These calculated values have been blurred a little, so none is exact

Crystal; Case; Method; (0/1−) acceptor level above the valence band [eV]
monoclinic hafnium oxide; Al_Hf-Ti_Hf pair; approximate HSE06 hybrid DFT; 1.47